a Ta2AlC contact on diamond(001) was studied in ML-r2SCAN with HSE06 band edges (remark: this method failed a lab check), where its Schottky barrier height for electrons equals 3.91 eV.
Within ML-r2SCAN with HSE06 band edges, a ZrNi3 contact on Ga2AsP(001) (remark: this method failed a lab check) is found to have a Schottky barrier height for electrons of 0.95 eV.
Within ML-r2SCAN with HSE06 band edges, a TiAl2 contact on Ga2AsP(001) (remark: this method failed a lab check) is found to have a Schottky barrier height for electrons of 0.83 eV.
a TiCu contact on InAs(110) was studied in ML-r2SCAN with HSE06 band edges (remark: this method failed a lab check), where its Schottky barrier height for electrons equals -0.52 eV.
YB12 on AlGaSb2(110) was studied in ML-r2SCAN with HSE06 band edges (remark: this method failed a lab check), where its Schottky barrier height for electrons equals 0.37 eV.
Within ML-r2SCAN with HSE06 band edges, a Pd2Ga contact on ZnSe(001) (remark: this method failed a lab check) is found to have a Schottky barrier height for electrons of 1.23 eV.
Within ML-r2SCAN with HSE06 band edges, a Co2Si contact on AlN(10-10) (remark: this method failed a lab check) is found to have a Schottky barrier height for electrons of 2.78 eV.
a Hf2Pd contact on AlP(110) was studied in ML-r2SCAN with HSE06 band edges (remark: this method failed a lab check), where its Schottky barrier height for electrons equals 0.45 eV.
Within ML-r2SCAN with HSE06 band edges, a Re2P contact on Si(110), with F segregation (remark: this method failed a lab check) is found to have a Schottky barrier height for electrons of 0.47 eV.
Within ML-r2SCAN with HSE06 band edges, a TiGa3 contact on AlGaN2(10-10) (remark: this method failed a lab check) is found to have a Schottky barrier height for electrons of 1.37 eV.
Within ML-r2SCAN with HSE06 band edges, a ZrPt3 contact on ZnO(0001) (remark: this method failed a lab check) is found to have a Schottky barrier height for electrons of -0.51 eV.
Within ML-r2SCAN with HSE06 band edges, a Hf2Si contact on BAs(110) (remark: this method failed a lab check) is found to have a Schottky barrier height for electrons of 1.32 eV.
Within ML-r2SCAN with HSE06 band edges, a CoSi2 contact on β-Ga2O3(-201) (remark: this method failed a lab check) is found to have a Schottky barrier height for electrons of -0.11 eV.
an ErSi contact on H-terminated diamond(110) was studied in ML-r2SCAN with HSE06 band edges (remark: this method failed a lab check; 4f levels left out), where its Schottky barrier height for electrons equals 4.27 eV.
an YZn12 contact on GaN(0001) was studied in ML-r2SCAN with HSE06 band edges (remark: this method failed a lab check), where its Schottky barrier height for electrons equals 1.20 eV.
Within ML-r2SCAN with HSE06 band edges, ZrB12 on Ge(111) (remark: this method failed a lab check) is found to have a Schottky barrier height for electrons of 0.55 eV.
CuSe2 on InP(001) was studied in ML-r2SCAN with HSE06 band edges (remark: this method failed a lab check), where its Schottky barrier height for electrons equals 0.42 eV.
Within ML-r2SCAN with HSE06 band edges, a Ta5Si3 contact on AlGaSb2(001) (remark: this method failed a lab check) is found to have a Schottky barrier height for electrons of 0.53 eV.
a ScPd2Ga contact on 6H-SiC(000-1) was studied in ML-r2SCAN with HSE06 band edges (remark: this method failed a lab check), where its Schottky barrier height for electrons equals 1.26 eV.
Within ML-r2SCAN with HSE06 band edges, a Ru2B3 contact on Ge(111) (remark: this method failed a lab check) is found to have a Schottky barrier height for electrons of 0.61 eV.
a NiSi contact on H-terminated diamond(001) was studied in ML-r2SCAN with HSE06 band edges (remark: this method failed a lab check), where its Schottky barrier height for electrons equals 4.91 eV.
WRh3 on c-BN(110) was studied in ML-r2SCAN with HSE06 band edges (remark: this method failed a lab check), where its Schottky barrier height for electrons equals 3.06 eV.
a Zr2Rh contact on AlN(000-1) was studied in ML-r2SCAN with HSE06 band edges (remark: this method failed a lab check), where its Schottky barrier height for electrons equals 1.73 eV.
Within ML-r2SCAN with HSE06 band edges, a Ti3Ga contact on 3C-SiC(110) (remark: this method failed a lab check) is found to have a Schottky barrier height for electrons of 0.28 eV.